Estimates, from a fitted model

For each compound: ML-estimated fundamental gap [eV]; ML-estimated bulk modulus K [gigapascals]
K3Lu2Zn2As3O6 | 1.98 54
NaSbP2Se6 | 1.89 22.3
CsGd0.05In0.95Sn2O6 | 3.36 122
Ca2CuMoO6 | 1.93 124
Ba0.96Sr0.04MnO3 | 2.41 109
AgErS2 | 2.50 65
ErTl3S6 | 1.52 33.1
Rb2Ni2S3O12 | 4.30 45.5
AgGa0.7As0.3Se2 | 1.57 47.0
Ba0.75Sr0.25PO3 | 6.44 61
Ag2Pt0.05Pd0.95O2 | 0.25 98
Zn1.13Hg1.87As2 | 0.41 53
Rb2IrI5.86Br0.14 | 1.47 13.4
ordered Cd0.5Zn0.5SiP2 (I-4) | 2.21 90
Co0.94Ni0.06SO4 | 4.08 72
CoCu1.2Ag0.8SnS4 | 1.35 65
GeSe0.95N0.05 | 1.23 33.8
CeLi4Se4 | 1.90 37.2
LiGaCl4 (lithium tetrachlorogallate) | 6.05 13.7
Tl2GeTe2.7S0.3 | 0.62 19.4
CsSbCl6 (cesium hexachloroantimonate(V)) (Fm-3m) | 3.39 8.5
Mn0.95Fe0.05NiO3 | 1.71 194
K3MoO4F | 4.66 28.7
Cu2Sn0.2Si0.8S3 | 1.96 84
Sr2Ni0.39Zn0.61TeO6 | 3.89 134
Li5GaSe0.08S3.92 | 3.83 42.7
R-3c In0.6V1.4O3 | 1.07 184
Rb2GeBr6 | 2.41 13.5
Gd0.995Eu0.005AsO4 | 5.77 133
ZrRbAsS5 | 2.09 22.4
In1.5Ag0.3Se2.7 | 1.14 34.6
K2Te0.7S0.3 | 1.99 16.5